| crystal | space group | method | ⟨ε2^inter⟩ (800–2500 nm) |
|---|---|---|---|
| O3V2Mo2 | P-1, #2 | ML-r²SCAN | 20.3 |
| Ir7Pd16PtAu8 | R-3m, #166 | ML-r²SCAN | 70.8 |
| MnTiPd | P4/nmm, #129 | ML-r²SCAN | 37.1 |
| Sc2Rh4Sn3Sb | P-4m2, #115 | ML-r²SCAN | 33.0 |
| La4ZnCu14Si2Ir | P-6m2, #187 | ML-r²SCAN | 51.4 |
| ScNiAs | P-62m | ML-r²SCAN | 22.6 |
| Sr5Ca3Mg6Sc3Ag3 | Cmmm, #65 | ML-r²SCAN | 35.7 |
| Zr2Al2Ag | Cmmm, #65 | ML-r²SCAN | 31.0 |
| SnPo | Fm-3m | ML-r²SCAN | 63.7 |
| YFe5CuAg2Pd8 | Cmmm | ML-r²SCAN | 37.0 |
| Hf3Ru | Pm-3n | ML-r²SCAN | 43.6 |
| Y5RuZn4 | P4/mmm, #123 | ML-r²SCAN | 18.5 |
| Sr2Al3Ge | Pmm2, #25 | ML-r²SCAN | 8.6 |
| MoSe | I4_1md, #109 | ML-r²SCAN | 15.1 |
| La3ZnIn2 | P4/mmm, #123 | ML-r²SCAN | 35.0 |
| Mg2In3Sn8 | C2/m | ML-r²SCAN | 77.6 |
| Ba2MgAg4Ti3 | P-4m2, #115 | ML-r²SCAN | 36.6 |
| Ba5Al | P4/mmm, #123 | ML-r²SCAN | 24.5 |
| LaTiPdGa | Amm2, #38 | ML-r²SCAN | 38.8 |
| Nb7Mo | Pmmm, #47 | ML-r²SCAN | 23.8 |
| Ru2IrGa4 | I4/mmm, #139 | ML-r²SCAN | 21.5 |
| TiCoPtPd | F-43m, #216 | ML-r²SCAN | 39.8 |
| Mg3W2Ge3 | Cmcm, #63 | ML-r²SCAN | 25.2 |
| La2PtZn2 | C2/m, #12 | ML-r²SCAN | 48.0 |